cubic Rb₂CaPbF₆ (Fm3̄m, cubic) / ML-DFT-r2SCAN / mean electron effective mass: 1.04 m_e
KLiBaZnF6 (F-43m) / ML-DFT-r2SCAN / mean electron effective mass: 0.57 m_e
monoclinic Zr₂TiGeC₂O₁₂ (Cm, monoclinic) / ML-DFT-r2SCAN / mean electron effective mass: 6.7 m_e
monoclinic Gd₂CuTiO₆ (P2₁/c, monoclinic) / ML-r2SCAN+U / mean electron effective mass: 3.3 m_e
tetragonal ZnGaCl₄ (I4/mmm, tetragonal) / ML-r2SCAN+rVV10 / mean electron effective mass: 1.14 m_e
cubic La₃Bi₅O₁₂ (I4̄3m, cubic) / ML-DFT-r2SCAN / mean electron effective mass: 3.1 m_e
monoclinic In₂Li₂NpSe₄ (C2/m, monoclinic) / ML-r2SCAN+rVV10 / mean electron effective mass: 4.5 m_e
monoclinic KNaSi₁₀O₂₁ (P2/c, monoclinic) / ML-r2SCAN+rVV10 / mean electron effective mass: 0.55 m_e
monoclinic Sc₉Nb₂As₃Se₁₈S₈ (Pc, monoclinic) / ML-r2SCAN+rVV10 / mean electron effective mass: 0.72 m_e
BaRa6Ta2Mn4O22 (P-1) / ML-r2SCAN+U / mean electron effective mass: 11.0 m_e
trigonal RbMgCoH₆ (P312, trigonal) / ML-DFT-r2SCAN / mean electron effective mass: 1.27 m_e
tetragonal Ba₄Sb₂Se (I4̄2d, tetragonal) / ML-r2SCAN+rVV10 / mean electron effective mass: 0.63 m_e
triclinic Rb₂PbHgI₆ (P1, triclinic) / ML-r2SCAN+rVV10 / mean electron effective mass: 0.62 m_e
Te2TiGeO8 (I-4) / ML-r2SCAN+rVV10, without spin-orbit coupling, over all directions / mean electron effective mass: 1.94 m_e
Bi2InCrO6 (P21/c) / ML-r2SCAN+U / mean electron effective mass: 0.74 m_e
monoclinic K₃Ac₂YTe₃S₃ (C2/m, monoclinic) / ML-r2SCAN+rVV10 / mean electron effective mass: 0.62 m_e